Machine-learning estimates for possibly hypothetical materials (not simulated directly)

| formula | symmetry | theory | result |
|---|---|---|---|
| LaNi4Cu | P-6m2, #187 | ML-r2SCAN | lowest bare plasma energy over all polarisations 3.11 eV |
| Zr2ZnAg12Au | F-43m, #216 | ML-r2SCAN | E_form (SOC) -0.01 eV per atom |